A fitted model's guesses for known or invented materials (not calculations).

ML-r²SCAN+rVV10 with HSE06 band edges gives hexagonal GaN (112̄0) contacted by D0a Cu₃Al (100) (remark: this method failed a lab check) a φ_Bn of 1.1 eV.
ML-DFT-r2SCAN predicts that the (0001) facet of Sr₂ZnTeO₆ (R3̄, rhombohedral) has a valence band maximum below the vacuum level of 5.2 eV.